Machine-learning estimates, not calculations

Crystal & Theory & Remark & Work of separation [J/m²] \\
\hline
P213 PtAl(110) on P4/mbm Nb3Si2(100) & ML-r2SCAN+rVV10 & - & 4.21 \\
Ni(001)/C40-type VSi$_2$(11$\bar{2}$1) & ML-r2SCAN+rVV10 & this method has passed no lab check, and failed one on pairs that react & 4.55 \\
cubic ZrC(100) on a tetragonal NbAs(001) substrate & ML-r2SCAN+rVV10 & - & 5.3 \\
orthorhombic Cr$_3$C$_2$(001) on a cubic CoSi$_2$(110) substrate & ML-r2SCAN+rVV10 & - & 4.29 \\
cubic MgTe$_2$(100) on a cubic CaO(100) substrate & ML-r2SCAN+rVV10 & - & 0.39 \\
hexagonal Zn(0001) on a cubic LaRu$_2$(110) substrate & ML-r2SCAN+rVV10 & - & 2.68 \\
B$_{27}$-TiB(101) on a cubic BaSnO$_3$(100) substrate & ML-r2SCAN+rVV10 & this method failed a lab check: work of separation & 3.63 \\
fcc Co(111) on an ilmenite-type CaSnO$_3$(0001) substrate & ML-r2SCAN+rVV10 & this method failed a lab check: work of separation & 0.6 \\
R-3m Ti8C5(01-12) on Pm-3m ScPd3(100) & ML-r2SCAN+rVV10 & - & 3.26 \\
cubic ScSb(100) on a cubic PbSe(110) substrate & ML-r2SCAN+rVV10 & this method failed a lab check: work of separation & 0.86 \\
Pnnm CuSe2(101) on Pm-3m BaZrO3(110) & ML-r2SCAN+rVV10 & this method failed a lab check: work of separation & 0.69 \\
kesterite Cu$_2$ZnGeTe$_4$(001) on a chalcopyrite MgGeP$_2$(001) substrate & ML-r2SCAN+rVV10 & - & 1.12 \\
P-3m1 Ti2O(0001) on Fd-3m LiGa(111) & ML-r2SCAN+rVV10 & - & 2.13 \\
hexagonal NdGa$_2$(10$\bar{1}$1) on a fcc Al(100) substrate & ML-r2SCAN+rVV10 & - & 2 \\
antifluorite Mg$_2$Si(111) on a wurtz-stannite Cu$_2$MgSiS$_4$(010) substrate & ML-r2SCAN+rVV10 & - & 0.66 \\
trigonal Tm$_2$O$_2$S(01$\bar{1}$1) on a monoclinic Ga$_4$GeO$_8$(001) substrate & ML-r2SCAN+rVV10 & - & 1.21 \\